To the reader: each result here is what a machine-learned model estimates the named functional would give, not a calculation or measurement. Some random noise has been added.

As for P occupying one O site immediately neighbouring S at a site normally held by O in bixbyite Sc2O3 (remark: all defects neutral), the defect-defect binding energy with ML-HSE06 comes out at 1.0 eV.
ML-HSE06 binding energy for SiGe, ordered as zinc blende (the real alloy is random) with the Ru_i defect sitting right next to the Zn-on-Si substitution (remark: all defects neutral): about 1.8 eV.
Within ML-HSE06, the binding energy (cost of moving the two defects far apart, all species neutral) for substitutional Cd on the N site and a single Mo interstitial in adjacent positions in the orthorhombic Si2N2O lattice comes to 5.3 eV.
The ML-r2SCAN work of separation after relaxation for the Re(0001)-on-molybdenum disilicide-type MoSi2(001) interface carrying Zr impurities at 2.8e14 cm⁻² (remark: not checked against measurements) is 3.7 J/m2.
In the case of the first-neighbour pair formed by the Re-on-Al substitution and an interstitial Mn atom in θ-Al2O3, the neutral complex binding energy from ML-HSE06 is 3.2 eV.
We consider Cu(001) on Mo2N(001) (anti-anatase structure) with Cl at an areal density of 12.2 nm^-2 trapped beneath the film (remark: this method has passed no lab check, and failed one on pairs that react), for which the ML-r2SCAN+rVV10 relaxed separation work (lower of the values for leaving the impurity on the film or on the substrate) is 2.4 J/m2.
Estimated interfacial dopant segregation energy for an interstitial S atom placed at the ScNi5-on-SiGe(110) interface (remark: an idealized interface) (ML-r2SCAN): -3.20 eV.
According to ML-r2SCAN, the separation energy per unit area (after relaxation, impurity kept on the side that minimizes the energy) for the Rh(001)/O-ended PdCoO2(0001) (delafossite structure) stack with 9.7e14 atoms/cm² of H between the layers (remark: not checked against measurements) equals 1.02 J/m².
The ML-r2SCAN functional places the segregation energy (minimum dopant energy over interface sites minus its energy within the semiconductor) for a single Mn interstitial at the buried interface of Cr-covered Si(001) (remark: an idealized interface) at -2.36 eV.
As for a defect pair in Si (Fd-3m) with substitutional Al on the Si site next to substitutional Zr (remark: all defects neutral), the pairwise binding energy with ML-HSE06 comes out at 0.53 eV.
The ML-HSE06 binding energy (neutral pair relative to its separate neutral parts, positive if bound) for Pd occupying one Ge site in the first coordination shell of the Ga-on-Ge substitution in SiGe is 0.0 eV.
We consider one P atom in place of a host O atom as a nearest neighbour of the Re_Zr substitutional defect in monoclinic ZrO2, for which the ML-HSE06 binding energy (separated minus paired, all defects neutral) is 2.0 eV.
